| crystal | symmetry | functional | Δn(λ → ∞) |
|---|---|---|---|
| Sr2MgS3 | Ibca | ML-r2SCAN+rVV10 shifted to the HSE06 gap | 0.0114 |
| BiCs3Br6 | No. 167 | ML-r2SCAN+U+rVV10 shifted to the HSE06 gap | 0.0079 |
| C4H10O3S | No. 14 | ML-r2SCAN+rVV10 shifted to the HSE06 gap | 0.058 |
| CeLa2Rb9H2S10 | No. 2 | ML-r2SCAN+rVV10 shifted to the HSE06 gap | 0.040 |
| C20H13ClO2Se | No. 2 | ML-r2SCAN+rVV10 shifted to the HSE06 gap | 0.41 |
| SrY2Te4 | I-42d | ML-r2SCAN+rVV10 shifted to the HSE06 gap | 0.0259 |
| C20H20NaN10O8 | No. 2 | ML-r2SCAN+rVV10 shifted to the HSE06 gap | 0.45 |
| RaSbAsSe2S5 | No. 8 | ML-r2SCAN+rVV10 shifted to the HSE06 gap | 0.33 |